Estimated by a model fitted to DFT

{"formula": "HfO2 (hafnium oxide)", "sg": "#29", "case": "nearest-neighbor Zr(Hf)–F(i) pair", "xc": "surrogate DFT-HSE06", "binding energy (Fermi level at the host's own trapped hole's level, positive = bound) [eV]": 0.02}